Within ML-RPBE, the (100) tetragonal MgCoAl5 surface in P4/mmm is found to have a N adsorption energy (RPBE) of -1.12 eV.